Estimates, from a fitted model

ML-estimated fundamental band gap [eV]
ordered K₀.₅Na₂.₅PS₄ is 3.63
ErCd3N3 is 1.13
NaAsH₂O₄ is 5.17
lead(IV) bromide (PbBr₄) is 2.12
Sm0.2Er0.8ScO3 is 5.69
Fe₃PbS₅ is 0.70
Cu₂.₀₉Zn₁.₀₆Si₀.₃₈Sn₀.₅₇S₄ is 1.90
K₃WO₃F₃ is 4.83